Estimates for ideal, clean interfaces

Task: estimate the surrogate r2SCAN+rVV10 result for a monoclinic zinc diarsenide (100)/cubic Cu<sub>3</sub>VS<sub>4</sub> (110) junction.
Answer: ideal work of separation (W<sub>sep</sub>) 0.78 J/m²

Q: What does surrogate r2SCAN+rVV10 give for an orthorhombic YGe (111)/titanium disilicide (001) [Cmcm] junction?
A: The ideal work of separation (W<sub>sep</sub>) is 2 J/m².

Q: What does surrogate r2SCAN+rVV10 give for a hexagonal titanium (10-10)/tetragonal dicobalt boride (211) junction?
A: The ideal work of separation (W<sub>sep</sub>) is 5.3 J/m².

Task: estimate the surrogate r2SCAN+rVV10 result for a rhombohedral PdCoO<sub>2</sub> (01-12)/cubic barium stannate (100) junction (remark: this method failed a lab check: work of separation).
Answer: ideal work of separation (W<sub>sep</sub>) 2.08 J/m²